Machine-learning estimates, not calculations

Formula; Functional; Remark; Result
Pm-3m BaMoO3(100) on Pbam PbZrO3(100); ML-r²SCAN+rVV10; this method failed a lab check: work of separation; interface separation energy 1.39 J/m^2
Fe(110) coating on TiAl-terminated Ti3AlN(001); ML-r²SCAN+rVV10; this method has passed no lab check, and failed one on pairs that react; work of interfacial separation per unit area 3.71 J/m^2
body-centered cubic W(110)/Gd2O3(110) stack; ML-r²SCAN+rVV10; this method failed a lab check: work of separation; interface separation energy 2.11 J/m^2
Mg(0001)/CuAl2(110) stack; ML-r²SCAN+rVV10; -; interface separation energy 1.68 J/m^2
Sr(111) coating on MgF2(100); ML-r²SCAN+rVV10; this method failed a lab check: a work of adhesion's change between two substrates; work of interfacial separation per unit area 0.43 J/m^2
cubic La(111)/Sb2TeSe2(0001) stack; ML-r²SCAN+rVV10; this method failed a lab check: work of separation; interface separation energy 1.93 J/m^2
Fd-3m LaRh2(111) on I41/amd NbBO4(100); ML-r²SCAN+rVV10; this method failed a lab check: work of separation; interface separation energy 1.78 J/m^2
WSi2(110)/NiSi2(111) stack; ML-r²SCAN+rVV10; -; interface separation energy 2.55 J/m^2
Zr3AlN(001)/TbMg(100) stack; ML-r²SCAN+rVV10; -; interface separation energy 2.54 J/m^2
Os(0001) coating on ThO2(111); ML-r²SCAN+rVV10; this method failed a lab check: a work of adhesion's change between two substrates; work of interfacial separation per unit area 1.21 J/m^2
Ru(10-10)/Sb2Te(0001) stack; ML-r²SCAN+rVV10; -; interface separation energy 2.71 J/m^2
Ti8C5(01-15)/Ti(0001) stack; ML-r²SCAN+rVV10; -; interface separation energy 4.34 J/m^2
CaTi2O4(010)/NaF(100) stack; ML-r²SCAN+rVV10; this method failed a lab check: work of separation; interface separation energy 0.95 J/m^2
ZrTe3(001)/Y2BiO2(001) stack; ML-r²SCAN+rVV10; -; interface separation energy 2.2 J/m^2
P-3m1 HfS2(0001) on R-3 YI3(0001); ML-r²SCAN+rVV10; -; interface separation energy 0.2 J/m^2
P-6m2 MoC(11-20) on Pnma Ru2Si(010); ML-r²SCAN+rVV10; -; interface separation energy 4.3 J/m^2